Estimates for ideal, clean interfaces

[ML-estimated r2SCAN+rVV10] KTaO3 (100) grown on SrF2 (110): work of interfacial separation = 0.5 J m⁻²
[ML-estimated r2SCAN+rVV10] ScGe (001) grown on ZrH2 (101): work of interfacial separation = 1.8 J m⁻²
[ML-estimated r2SCAN+rVV10] Ta2C (0001) grown on LaRh (010): work of interfacial separation = 2.9 J m⁻²
[ML-estimated r2SCAN+rVV10] Cu (110) grown on V3B4 (112): work of interfacial separation = 3.6 J m⁻²
[ML-estimated r2SCAN+rVV10] P-3m1 TiTe2(0001) on P63/mmc AuSn(10-11): work of interfacial separation = 0.7 J m⁻²
[ML-estimated r2SCAN+rVV10] LaTe (100) grown on Bi (01-12): work of interfacial separation = 1.3 J m⁻²
[ML-estimated r2SCAN+rVV10] TiGe2 (111) grown on ErAs (100): work of interfacial separation = 1.1 J m⁻²
[ML-estimated r2SCAN+rVV10] K2S3 (110) grown on As2Te3 (001): work of interfacial separation = 0.3 J m⁻²